Values estimated by a neural network for possibly hypothetical materials (not calculations)

Within ML-r2SCAN, Li₃Mn₃Ge₂ (P-3m1) is found to have an E_f of -0.25 eV/atom.

Within ML-r2SCAN, the (001) surface of LaPdAu (C2/m) is found to have a *CO adsorption energy ΔE from r2SCAN of -0.92 eV.

Within ML-r2SCAN, 48ZrO$_{2}$·28HfO$_{2}$·24ZnO glass (remark: a learned potential made the glass) is found to have a zero-frequency dielectric constant of 21.0.

Within ML-RPBE, the (100) surface plane of TaTi₇N₈ (Fm-3m) is found to have an OH adsorption energy (RPBE) of -1.22 eV.

Within ML-r2SCAN, InGa₆MnSi₈O₂₈ (P1) is found to have an E_f of -2.54 eV/atom.

The (10-11) surface plane of CsW₆S₇ (R-3) was studied in ML-r2SCAN, where its meta-GGA (r2SCAN) adsorption energy for *C equals 3.17 eV.

CuGeAsSe₃ (P2₁) was studied in ML-r2SCAN, where its E_f equals -0.20 eV/atom.

Within ML-r2SCAN+rVV10, a film of Sn(100) on AuSn(0001) (remark: this method failed a lab check) is found to have an ideal work of separation (W_sep) of 1.56 J/m^2.

Within ML-r2SCAN, V₂OCl₄ (P-1) is found to have a shear modulus G of 14.5 GPa.

amorphous Sn₂₈.₄P₄.₂O₆₇.₄ was studied in ML-r2SCAN with HSE06's shift (remark: a learned potential made the glass; this method failed a lab check), where its predicted Tauc bandgap Eg equals 2.53 eV.

The (001) surface of C16H12O (P-1) was studied in ML-r2SCAN, where its ionization potential (IP) equals 5.00 eV.

Within ML-r2SCAN with hybrid band edges, the a-Hf₀.₆La₀.₄O₁.₈/Ge₇Sn heterojunction (remark: a learned potential made the glass; this method failed a lab check) is found to have a conduction band offset (CBO, Hf₀.₆La₀.₄O₁.₈ minus Ge₇Sn) of 3.24 eV.

LaRhPdIn (P-3m1) was studied in ML-r2SCAN, where its compression modulus equals 89 GPa.

Al on Zn's site in Zn3TeSe2 (Cc) (in the growth that favours it most) was studied in ML-r2SCAN+rVV10 with HSE06 band edges (remark: further charges may be stable), where its midgap formation energy equals 0.05 eV.

ordered CdSiAs₀.₅P₁.₅ (C2) was studied in ML-r2SCAN, where its compression modulus equals 79 GPa.

Within ML-r2SCAN+rVV10, RbY5Te14 (C2/c) is found to have a compression modulus of 32.0 GPa.